Estimates for ideal, clean interfaces

Q: What does estimated r2SCAN+rVV10 give for Pm-3m TbHg(110) on Fm-3m Li2Se(111) (remark: this method failed a lab check: work of separation)?
A: The work of separation W_sep is 0.75 J/m².